Estimated by a model fitted to DFT

SrPd$_2$(111) on a FeP$_2$(010) substrate by ML-r²SCAN+rVV10 (remark: this method failed a lab check: work of separation) → work of separation 2.45 J/m^2